{"compound": "CaPd3Si2", "space_group": "C2/m", "method": "ML-r2SCAN", "shear elastic modulus [GPa]": 49}
{"compound": "orthorhombic magnesium fluoride MgF2", "space_group": "No. 60", "method": "ML-HSE06", "predicted energy gap [eV]": 9.6}
{"compound": "SrTe3Ge2", "space_group": "Pmc21", "system": "Co on Ge's site, in the growth that favours it most", "method": "ML-r²SCAN with HSE06 band edges", "remark": "further charges may be stable", "E_form (EF at midgap) [eV]": 1.2}
{"compound": "Co2Be2Si", "space_group": "Cm", "method": "ML-r2SCAN", "formation energy from the elements [eV/atom]": -0.3}